Machine-learning estimates (not simulated directly):

ML-r2SCAN+rVV10 with HSE06 band edges predicts that a Cu3Au-type VIr3(110) contact on chalcopyrite silver indium telluride (001) (remark: this method failed a lab check) has a φBn of 0.47 eV. ML-r2SCAN+rVV10 with HSE06 band edges gives a film of CuZn(110) on lithium phosphate (110) a φBn of 4.79 eV. ML-r2SCAN+rVV10 predicts that C4H12AgCsN2O8S4 [C2/c] has an incompressibility of 20.4 GPa. ML-r2SCAN predicts that crystalline Ir3TaN4 on amorphous HfSiO4 with 2 O/nm² between them (remark: a learned potential made the glass; this method failed a lab check) has an effective work function of 5.29 eV. ML-r2SCAN+rVV10 predicts that BiSc3S6 [Pnma] (remark: without LO-TO splitting) has an ω_max(Γ) of 384 1/cm. ML-r2SCAN+rVV10 predicts that a film of molybdenum(110) on lead tungstate (101) (remark: this method failed a lab check) has a separation work of 1.06 J m⁻². ML-r2SCAN and r2SCAN+rVV10 predicts that Li3SiTe3 [C2/m] has a static dielectric constant of 10.8. ML-r2SCAN+rVV10 with HSE06 band edges gives Fm-3m Na2S(110) on Pm-3m SrTiO3(110) a VBO (film relative to the substrate) of 0.87 eV. ML-r2SCAN+rVV10 with HSE06 band edges predicts that a film of silver(111) on YLF(101) has a φBn of 4.19 eV. ML-HSE06 predicts that AgVN2 [I-42d] has a high-frequency dielectric constant of 9.9. ML-r2SCAN gives V16CSe15 [Fmm2] a predicted band-gap energy of 0.59 eV. ML-r2SCAN predicts that ZrTa3Ge2 [I4mm] has a ħω_p of 3.93 eV.